crystal & space group & functional & result \\
\hline
tetragonal Cu3RhNd2Ge4 & P-4m2, No. 115 & ML-r2SCAN & plasma frequency 4.50 eV \\
Ti3Ta2Al2 & R-3m & ML-r2SCAN & plasma frequency 2.60 eV \\
hexagonal Pd2CoZr6 & P-62m, No. 189 & ML-r2SCAN & plasma frequency 2.97 eV \\
tetragonal TlAuHf2 & P4/mmm, No. 123 & ML-r2SCAN & plasma frequency 5.02 eV \\
TaNb2Sn & P42/mmc & ML-r2SCAN & plasma frequency 3.43 eV \\
tetragonal Au12Ac & I4/mmm, No. 139 & ML-r2SCAN & plasma frequency 4.74 eV \\
tetragonal Pd3AuLa2Ge4 & P-4m2, No. 115 & ML-r2SCAN & plasma frequency 4.76 eV \\
monoclinic Mg2CoLa4 & C2/m, No. 12 & ML-r2SCAN & plasma frequency 2.52 eV \\
orthorhombic Hf2AlZr3 & Cmmm, No. 65 & ML-r2SCAN & plasma frequency 3.38 eV \\
tetragonal Ni4V2Zr & I4/mmm, No. 139 & ML-r2SCAN & plasma frequency 2.88 eV \\
trigonal La3VSn4SbIr3F4 & P-3m1, No. 164 & ML-r2SCAN & plasma frequency 1.96 eV \\
Sr2Rh2ZnIn & Ibam & ML-r2SCAN & plasma frequency 3.28 eV \\
hexagonal V64GeSi31C32 & P-6m2, No. 187 & ML-r2SCAN & plasma frequency 2.26 eV \\
La3Ag4In7 & C2/m & ML-r2SCAN & plasma frequency 3.08 eV \\
monoclinic LaHf3Sc2N6 & C2/m, No. 12 & ML-r2SCAN & plasma frequency 5.23 eV \\
tetragonal Sn15As16Pt2Au3 & I4/mmm, No. 139 & ML-r2SCAN & plasma frequency 4.19 eV \\
hexagonal Al3Hf5Y & P63/mcm, No. 193 & ML-r2SCAN & plasma frequency 3.21 eV \\
orthorhombic Al20Ti2Ba & Pbca, No. 61 & ML-r2SCAN & plasma frequency 3.19 eV \\
tetragonal BaTm2Si2 & P4/mbm, No. 127 & ML-r2SCAN & plasma energy in r2SCAN 2.24 eV \\
orthorhombic Zn2Pt2La7 & Imm2, No. 44 & ML-r2SCAN & plasma frequency 1.97 eV \\
orthorhombic AgRuCo & Cmcm, No. 63 & ML-r2SCAN & plasma frequency 4.37 eV \\
tetragonal Cr2Ti15HfC9 & P4/mmm, No. 123 & ML-r2SCAN & plasma frequency 2.15 eV \\
orthorhombic Zn4Al3La6Si2 & Cmcm, No. 63 & ML-r2SCAN & plasma frequency 1.75 eV \\
BaLa2MgCo & P4/mmm & ML-r2SCAN & plasma frequency 2.84 eV \\